Estimates, from a fitted model

ML-estimated a-axis lattice constant [nm]
Al7Au10 (R32) 0.5569
Y2ZnGe2 (P4/mbm) 0.723
PrSnAsO (P4/nmm) 0.4255
RuCuF6 (R-3) 0.5168
Pt3Au (Pm-3m) 0.3853
Pb0.95Cd0.05Te (Fm-3m) 0.662
CaZnC4Se4N4 (I-4) 1.175
VCu6Br8 (Fm-3m) 0.875
As12Os4Y (Im-3) 0.836
Pb3PtCl6 (Pa-3) 0.947
Ce2SbS2 (I4/mmm) 0.4265
Dy4IrMg0.05Cd0.95 (F-43m) 1.439
AsAgRh (P-62m) 0.709
NaInSiO4 (R3) 0.963
B3.1GaHf2O0.8 (I4/mcm) 0.5054
Ca3CrHN3 (P63/m) 0.725